Properties predicted by machine learning for possibly hypothetical materials (not simulated directly)

With ML-r²SCAN, we obtain for Ti4MnRh3 (space group No. 123) a density ρ of 8.11 g/cm3.

Calculations on RhAl5W2 (space group No. 139) with ML-r²SCAN yield a density ρ of 8.96 g/cm3.

With ML-r2SCAN+rVV10, we obtain for CsAgSe (space group P-6m2) a density ρ of 5.39 g/cm3.

Calculations on NiV2Te6 (space group C2/m) with ML-r2SCAN+rVV10 yield a density ρ of 6.72 g/cm3.

Calculations on Mg5IrO6 (space group No. 166) with ML-r²SCAN yield a density ρ of 5.92 g/cm3.

With ML-r²SCAN, we obtain for Mg5Pd4Si6 (space group No. 71) a density ρ of 4.76 g/cm3.

Calculations on CaScHf3N5 (space group No. 12) with ML-r²SCAN yield a density ρ of 9.5 g/cm3.

With ML-r2SCAN+rVV10, we obtain for Ca4Ir2Bi5 (space group No. 10) a density ρ of 8.80 g/cm3.

With ML-r²SCAN, we obtain for DyMnFe4 (space group No. 97) a density ρ of 8.22 g/cm3.

Calculations on Ra2TmInSe5 (space group No. 36) with ML-r2SCAN+rVV10 yield a density ρ of 6.73 g/cm3.

Calculations on Zr3Ni2AuSn3 (space group No. 156) with ML-r²SCAN yield a density ρ of 8.75 g/cm3.

With ML-r²SCAN, we obtain for W4Ni5Co3 (space group No. 3) a density ρ of 14.0 g/cm3.